Surrogate-model predictions

ML-predicted HSE06 run on Si, F–N complex (F_i–N_i) finished: binding energy (positive if they attract) (F_i(+1) + N_i(-1) → F_i–N_i(0)) = 2.15 eV
ML-predicted HSE06 run on 3C-SiC, pair made of an Al-on-Si substitution and a vanadium-on-Si substitution finished: binding energy (positive if they attract) (between neutral defects) = 1.43 eV
ML-estimated HSE06 run on ZnO, Ga–Zr complex (Ga_Zn–Zr_Zn) finished: binding energy (positive if they attract) (between neutral defects) = -0.87 eV
ML-estimated HSE06 run on sapphire (Al2O3), Be–Fe complex (Be_Al–Fe_Al) finished: binding energy (positive if they attract) (Be_Al(0) + Fe_Al(+1) → Be_Al–Fe_Al(+1)) = 0.69 eV
surrogate HSE06 run on GaN, Ag–Sc complex (Ag_Ga–Sc_Ga) finished: binding energy (positive if they attract) (between neutral defects) = 0.08 eV
surrogate HSE06 run on monoclinic HfO2, Fe–Na complex (Fe_i–Na_i) finished: binding energy (positive if they attract) (Fermi level at the host's own trapped hole's level) = -0.61 eV
estimated HSE06 run on alpha-quartz SiO2 [No. 154], Li–Na complex (Li_i–Na_i) finished: binding energy (positive if they attract) (Li_i(-1) + Na_i(+1) → Li_i–Na_i(0)) = 2.18 eV
ML-predicted HSE06 run on beta-Ga2O3 [No. 12], Cd–vacancy complex (Cd_Ga–V_Ga) finished: binding energy (positive if they attract) (between neutral defects) = 1.19 eV
ML-HSE06 run on HfZrO4 [Pc], Br on O's site next to In on Hf's site, an ordered alloy finished: binding energy (positive if they attract) (Br_O(+1) + In_Hf(-1) → Br_O–In_Hf(0)) = 0.63 eV
ML-HSE06 run on monoclinic ZrO2 [P21/c], Ba on Zr's site next to Hf on Zr's site finished: binding energy (positive if they attract) (Ba_Zr(0) + Hf_Zr(0) → Ba_Zr–Hf_Zr(0)) = 0.04 eV
surrogate HSE06 run on cubic In2O3, C–Te complex (C_In–Te_O) finished: binding energy (positive if they attract) (C_In(+1) + Te_O(+6) → C_In–Te_O(+7)) = 0.95 eV
surrogate HSE06 run on beta-Si3N4, Al–Zn complex (Al_Si–Zn_Si) finished: binding energy (positive if they attract) (Al_Si(-1) + Zn_Si(0) → Al_Si–Zn_Si(-1)) = 0.36 eV
surrogate HSE06 run on AlN, Co–H complex (Co_i–H_i) finished: binding energy (positive if they attract) (between neutral defects) = 3.27 eV
ML-estimated HSE06 run on diamond (C), Co–Cu complex (Co_i–Cu_i) finished: binding energy (positive if they attract) (Co_i(+1) + Cu_i(0) → Co_i–Cu_i(+1)) = 1 eV